Output of a DFT surrogate for known or invented materials (not calculations).

Crystal; Space group; Theory; Largest longitudinal g [mV m/N]
monoclinic AgZnScSe3 (silver zinc scandium selenide); Cm; ML-r²SCAN+rVV10 and r²SCAN; 48
cubic LiScNpS4 (lithium scandium neptunium sulfide); I213; ML-r2SCAN; 20
cubic LaY3O6 (lanthanum yttrium oxide); P-43n; ML-r²SCAN and HSE06; 12
rhombohedral Al2AsP; R3m; ML-r²SCAN+rVV10 and r²SCAN; 4
tetragonal NaInMo2O8 (sodium indium molybdenum oxide); I-4; ML-r2SCAN; 44
tetragonal MgGaTmSe4 (magnesium gallium thulium selenide); I-4; ML-r²SCAN+rVV10 and r²SCAN; 62
orthorhombic Ag3WO3N; Pmn21; ML-r2SCAN; 179
triclinic W4Mo2O13 (tungsten molybdenum oxide); P1; ML-r²SCAN+U and HSE06; 24
monoclinic ZnHg2Se3 (zinc mercury selenide); Cc; ML-r2SCAN; 36
orthorhombic Li3MoO3N; Pmn21; ML-r2SCAN; 230
tetragonal intermetallic Zr2Ir2GaBi; I-42d; ML-r2SCAN; 9
tetragonal MgMnTi2O6 (magnesium manganese titanium oxide); P42mc; ML-r²SCAN+U and HSE06; 22